Output of a DFT surrogate for materials that may not exist:

Task: estimate the ML-r2SCAN result for the (11-1) Ca2La2ScAs2N2 surface (No. 9).
Answer: surface energy 0.82 J/m2